- Ag4MoBi in Cmcm, no. 63: ML-r²SCAN 650 nm reflectance 57.4 %
- Hf2AlSn in R-3m: ML-r²SCAN 650 nm reflectance 53.2 %
- YFeCu in I4mm, no. 107: ML-r²SCAN 650 nm reflectance 54.5 %
- Y2RuNi3Ga4 in P-4m2: ML-r²SCAN 650 nm reflectance 60.4 %
- CaBaPd2Ga4 in Amm2: ML-r²SCAN 650 nm reflectance 59.6 %
- Ni3Pd3Pt2Si in P-62m, no. 189: ML-r²SCAN 650 nm reflectance 65.0 %
- Sc3LiC4 in Pmmm, no. 47: ML-r²SCAN 650 nm reflectance 42.5 %
- LaRhIn4 in Cmcm: ML-r²SCAN 650 nm reflectance 60.8 %
- CaGe2Bi in P21/m: ML-r²SCAN+rVV10 650 nm reflectance 56.1 %
- K3IrB in P4/nmm, no. 129: ML-r²SCAN 650 nm reflectance 51.6 %
- FeCu8In3 in R3m: ML-r²SCAN 650 nm reflectance 69.2 %
- LaPd4As2 in Cmce, no. 64: ML-r²SCAN 650 nm reflectance 50.2 %
- Ca5LaZn3InPt2 in Amm2, no. 38: ML-r²SCAN 650 nm reflectance 63.7 %
- Zr2ZnCoAg4 in P42/mmc, no. 131: ML-r²SCAN 650 nm reflectance 54.2 %
- AuInPd in F-43m: ML-r²SCAN 650 nm reflectance 79.2 %
- Dy6Co2In in Pmma, no. 51: ML-r²SCAN 650 nm reflectance 54.3 %
- Ba7Mg7Au6 in P63mc, no. 186: ML-r²SCAN 650 nm reflectance 64.7 %
- Ba2Mg4AlGe3 in P-4m2, no. 115: ML-r²SCAN 650 nm reflectance 38.2 %
- Cr2Pt9Sb in P4/mmm: ML-r²SCAN 650 nm reflectance 59.4 %
- PdNiRu in I4mm, no. 107: ML-r²SCAN 650 nm reflectance 77.6 %
- Y3Cu2Ga in P-3m1, no. 164: ML-r²SCAN 650 nm reflectance 46.9 %
- Mg2Ag9Pd in Cc, no. 9: ML-r²SCAN 650 nm reflectance 88.8 %
- Sr2Ir2Ga in C2/c, no. 15: ML-r²SCAN 650 nm reflectance 46.8 %
- La2Au6Si3 in C2/m, no. 12: ML-r²SCAN 650 nm reflectance 53.4 %